Please note that all values here are machine-learned estimates of the indicated method's results, not actual calculations or measurements. Some random noise has been added.

Note that the ML-estimated HSE06 defect-pair binding energy (all species neutral, positive for attraction) for the La_Si substitutional defect paired with a single Mg atom replacing Si at nearest-neighbour distance in SiGe (F-43m) is 0.9 eV.
The ML-estimated HSE06 result for the neutral-pair binding energy (positive when the pair is more stable than its separate neutral parts) of a defect pair in SiGe with an interstitial B atom next to a single Ni interstitial is 1.4 eV.
What does ML-estimated HSE06 give for the pair binding energy of a defect pair in SiGe (F-43m) with the F_i defect next to an extra Zr atom between lattice sites (remark: all defects neutral)? 1.49 eV.
Next is Sb on the Si sublattice with substitutional S on the Si site as its nearest neighbour in SiGe, where ML-estimated HSE06 puts the defect binding energy (pair and separate parts all uncharged, positive means bound) at about 0.4 eV.
Next is an extra Hf atom between lattice sites in the first coordination shell of substitutional Ru on the Ge site in Ge, where ML-estimated HSE06 puts the binding energy (drop in energy from two distant neutral defects to one neutral pair) at 1.92 eV.
According to ML-estimated HSE06, the defect-pair binding energy (all species neutral, positive for attraction) for the 1NN complex of the Al interstitial with substitutional vanadium on the Ge site in germanium equals 1.4 eV.
ML-estimated HSE06 | an extra Ag atom between lattice sites adjacent to one Zn atom in an interstitial position in SiGe (F-43m) | neutral binding energy (referenced to the two isolated neutral defects, positive if pairing is favoured) | 0.6 eV
The pair stabilization energy (energy saved by combining two neutral defects into a neutral complex) that ML-estimated HSE06 assigns to interstitial Al as a nearest neighbour of a substitutional Ga atom in Ge is about 1.21 eV.
ML-estimated HSE06 predicts the pair binding strength (energy by which the neutral pair lies below its separate neutral constituents) for the Al interstitial immediately neighbouring Cd on the Si sublattice in SiGe, ordered as zinc blende (the real alloy is random) to be about 2.1 eV.
